{"compound": "Ni(001) on TaC(001) (rock salt structure)", "method": "ML-r²SCAN+rVV10", "remark": "this method failed a lab check", "interface separation energy [J/m²]": 3.56}